Learned estimates of DFT results for materials that may not exist (not simulated directly):

Calculations on Ga(010) on top of lithiophosphate-type Li3PO4(010) with ML-r2SCAN+rVV10 with HSE06 band edges yield an n-type SBH of 4.7 eV.
With ML-r2SCAN+rVV10 with HSE06 band edges, we obtain for Hf(0001) on top of SiC(11−20) (4H type) an n-type SBH of 1.3 eV.
Calculations on Ag(111) on top of scheelite-type LiYF4(101) with ML-r2SCAN+rVV10 with HSE06 band edges yield an n-type SBH of 4.2 eV.
Calculations on Ag(111) on top of wolframite-type InTaO4(−111) with ML-r2SCAN+rVV10 with HSE06 band edges yield an n-type SBH of 2.2 eV.
Calculations on Ru(0001) on Ta3N5(011) (pseudobrookite structure) with ML-r2SCAN+rVV10 with HSE06 band edges yield an n-type SBH of 0.3 eV.
With ML-r2SCAN+rVV10 with HSE06 band edges, we obtain for Zn(0001) on top of rock salt-type NaF(110) an n-type SBH of 3.2 eV.
Calculations on Pb(001) on TiO2(110) (brookite structure) with ML-r2SCAN+rVV10 with HSE06 band edges yield an n-type SBH of 0.4 eV.
With ML-r2SCAN+rVV10 with HSE06 band edges, we obtain for NiAl(110) on Al-ended LiAlO2(101) (γ-LiAlO2 structure) an n-type SBH of 2.9 eV.
Calculations on Pd(001) on top of HfO2(110) (polar orthorhombic hafnia type) with ML-r2SCAN+rVV10 with HSE06 band edges yield an n-type SBH of 3.4 eV.
With ML-r2SCAN+rVV10 with HSE06 band edges, we obtain for Sr(111) on top of orthorhombic perovskite-type NaTaO3(010) an n-type SBH of -0.1 eV.
Calculations on Cu(111) on top of rutile-type MgF2(101) with ML-r2SCAN+rVV10 with HSE06 band edges yield an n-type SBH of 3.4 eV.
Calculations on Cu(001) on SnO2(100) (rutile structure) with ML-r2SCAN+rVV10 with HSE06 band edges yield an n-type SBH of -0.3 eV.
Calculations on Tl(0001) on top of Ga2O3(11−20) (corundum type) with ML-r2SCAN+rVV10 with HSE06 band edges yield an n-type SBH of 0.3 eV.
Calculations on La(111) on top of SiO2(111) (α-cristobalite type) with ML-r2SCAN+rVV10 with HSE06 band edges yield an n-type SBH of 3.2 eV.
Calculations on TiN(001) on top of trigonal boria-type B2O3(01−11) with ML-r2SCAN+rVV10 with HSE06 band edges yield an n-type SBH of 1.9 eV.
With ML-r2SCAN+rVV10 with HSE06 band edges, we obtain for Au(001) on top of TiO2-terminated cubic perovskite-type SrTiO3(001) an n-type SBH of 0.7 eV.
Calculations on Ga(010) on top of cubic perovskite-type KMgF3(110) with ML-r2SCAN+rVV10 with HSE06 band edges yield an n-type SBH of 3.3 eV.
Calculations on Rh(111) on top of orthorhombic perovskite-type CaTiO3(100) with ML-r2SCAN+rVV10 with HSE06 band edges yield an n-type SBH of 0.4 eV.
Calculations on AgMg(110) on NaCl(110) (rock salt structure) with ML-r2SCAN+rVV10 with HSE06 band edges yield an n-type SBH of 2.1 eV.
With ML-r2SCAN+rVV10 with HSE06 band edges, we obtain for Ni(001) on top of zinc blende-type BP(110) an n-type SBH of 1.4 eV.
Calculations on In(101) on top of spinel-type MgAl2O4(001) with ML-r2SCAN+rVV10 with HSE06 band edges yield an n-type SBH of 3.0 eV.
With ML-r2SCAN+rVV10 with HSE06 band edges, we obtain for Rh(001) on top of berlinite-type GaPO4(01−12) an n-type SBH of 2.7 eV.
With ML-r2SCAN+rVV10 with HSE06 band edges, we obtain for Cd(0001) on ZrO2(101) (tetragonal zirconia structure) an n-type SBH of 1.2 eV.
Calculations on Pt3Sn(111) on BaO-ended BaTiO3(001) (cubic perovskite structure) with ML-r2SCAN+rVV10 with HSE06 band edges yield an n-type SBH of 1.9 eV.
Calculations on In(101) on top of baryte-type BaSO4(100) with ML-r2SCAN+rVV10 with HSE06 band edges yield an n-type SBH of 2.9 eV.
With ML-r2SCAN+rVV10 with HSE06 band edges, we obtain for V(110) on top of orthorhombic perovskite-type CaTiO3(001) an n-type SBH of 0.0 eV.
With ML-r2SCAN+rVV10 with HSE06 band edges, we obtain for Zn(0001) on KTaO3(110) (cubic perovskite structure) an n-type SBH of -0.5 eV.
With ML-r2SCAN+rVV10 with HSE06 band edges, we obtain for Cu(111) on top of pseudobrookite-type Ta3N5(011) an n-type SBH of 0.1 eV.
With ML-r2SCAN+rVV10 with HSE06 band edges, we obtain for TiAl(101) on top of matlockite-type LaOBr(001) an n-type SBH of 1.2 eV.
Calculations on CoAl(110) on Y2O3(110) (bixbyite structure) with ML-r2SCAN+rVV10 with HSE06 band edges yield an n-type SBH of 2.3 eV.
Calculations on Rh(001) on HfGeO4(001) (scheelite structure) with ML-r2SCAN+rVV10 with HSE06 band edges yield an n-type SBH of 2.4 eV.
With ML-r2SCAN+rVV10 with HSE06 band edges, we obtain for CuPd(110) on top of HfO2(110) (polar orthorhombic hafnia type) an n-type SBH of 3.2 eV.